# Output of a DFT surrogate for materials that may not exist (not calculations)

When NbC on a GaP (110) substrate is calculated with ML-r²SCAN, the interface energy per unit area is 0.66 J m-2.
When Zr3Ir on a 4H-SiC (000-1) substrate is calculated with ML-r²SCAN, the interface energy per unit area is 0.63 J m-2.